Surrogate-model predictions

a cubic trimolybdenum silicide (110)/cubic lanthanum bismuthide (100) stack was studied in ML-predicted r2SCAN+rVV10, where its work of separation equals 2.11 J/m2.
P-6m2 TaN(10-10) on P6222 TaGe2(0001) was studied in ML-predicted r2SCAN+rVV10, where its work of separation equals 1.89 J/m2.